Rough figures, taken from calculations and perturbed at random.

Our approximate r2SCAN+rVV10 with HSE06 band edges estimate of the electron barrier from the lower sheet into the upper for ZrSeS on PtSe2 is about -1.2 eV.
The table lists the approximate HSE06 conduction band offset (In0.5Al0.5P less In0.5Ga0.5P) for the interface of In0.5Al0.5P grown on (001) In0.5Ga0.5P as 0.33 eV.
In approximate r2SCAN, the lowest energy found relative to the nearest pair (charge -1, 3.62 Å apart) associated with oxygen-site nitrogen next to silicon-site tin in alpha-quartz silicon dioxide is -0.18 eV.
This section concerns GaAs0.5625Sb0.4375/In0.0625Al0.9375As0.5Sb0.5 on InP(001), whose hole barrier from the first layer into the second in approximate HSE06 with spin–orbit coupling is 0.2 eV.
For monolayer HfNBr stacked on monolayer GaGeTe, the electron barrier from the lower sheet into the upper expected from approximate r2SCAN+rVV10 with HSE06 band edges is -0.18 eV.
The value we adopt for the approximate r2SCAN transition level above valence band (+2/+1) of hafnium-site titanium next to the hafnium vacancy in zircon-type hafnium orthosilicate (remark: the host may rearrange around Ti_Hf–v_Hf(+2); the host may rearrange around Ti_Hf–v_Hf(+1)) is about 0.1 eV.
The approximate r2SCAN transition level above valence band (+4/+2) for N on O's site next to a vacancy of Y in cubic Y2O3 (Ia-3) is about 0.14 eV.
For a system consisting of oxygen-site fluorine next to silicon-site phosphorus in alpha-quartz silicon dioxide (remark: the host may rearrange around F_O(0)), the approximate HSE06 binding energy (positive if they attract) (between neutral defects) is about 4.2 eV.
Using approximate HSE06, we find that the migration barrier (within the (0 0 1) plane) for Se migration by the vacancy mechanism in InGaAs2 (P-4m2, ordered zinc-blende, on As's site, paired with a vacancy of As, charge +2) (remark: The guest and the vacancy have formal charges of one sign, so they may repel, and be kept together only by the definition) is about 1.93 eV.
The approximate r2SCAN+rVV10 with HSE06 band edges functional places the hole barrier for a film of tetragonal W5Si3(110) on trigonal Te(10-10) (remark: this method failed a lab check: a barrier's change between two metals on one substrate) at -0.6 eV.
The approximate HSE06 prediction for the transition level above valence band (0/-2) of aluminum-site magnesium next to hydrogen in an interstitial position in alpha-aluminum oxide is about 6.02 eV.
We consider Mo0.75W0.25Se2 on PtSe2 (remark: this method failed a lab check: barrier for holes), for which the approximate r2SCAN+rVV10 with HSE06 band edges hole barrier from the lower sheet into the upper is 0.30 eV.
